{"compound": "Cr10Rh3Sb3 (chromium rhodium antimonide)", "space_group": "P-62m", "method": "ML-r²SCAN", "elastic constant C13 [GPa]": 56}